ML-HSE06 + SOC gives In0.9375Ga0.0625As/GaAs0.75Sb0.25 on InAs(001) (remark: this method failed a lab check) a valence band offset E_v(In0.9375Ga0.0625As) − E_v(GaAs0.75Sb0.25) of -0.41 eV.